Machine-learning estimates, not calculations

ordered Hf0.5Zr0.5O2 (space group Pc), oxygen interstitial complexed with an yttrium atom occupying a hafnium lattice site, alloy in an ordered configuration by ML-HSE -> complex binding energy for (Y_Hf-O_i)′′′ from Y_Hf′ + O_i′′ (positive if bound) 0.11 eV
4H-carborundum, aluminum atom occupying a silicon lattice site complexed with a silver atom occupying a silicon lattice site by ML-HSE -> complex binding energy for (Ag_Si-Al_Si)′′′ from Ag_Si′′ + Al_Si′ (positive if bound) -0.65 eV
monoclinic hafnium(IV) oxide, fluorine at an interstitial site complexed with a boron atom occupying a hafnium lattice site by ML-estimated HSE -> complex binding energy for (B_Hf-F_i)^{×} from B_Hf^{×} + F_i^{×} (positive if bound) 1.84 eV
w-aluminium nitride, iron atom occupying an aluminum lattice site complexed with a carbon atom occupying a nitrogen lattice site by ML-estimated HSE -> complex binding energy for (C_N-Fe_Al)^{×} from C_N^{×} + Fe_Al^{×} (positive if bound) 0.88 eV